compound  space group  system  method  ionization potential [eV]
Ca₂InSbO₆(111) surface  Fm-3m, no. 225  from the bulk band edges  ML-r²SCAN  5.1